Task: estimate the ML-DFT-HSE06 result for SrCoOS in P63mc.
Answer: estimated band gap 3.39 eV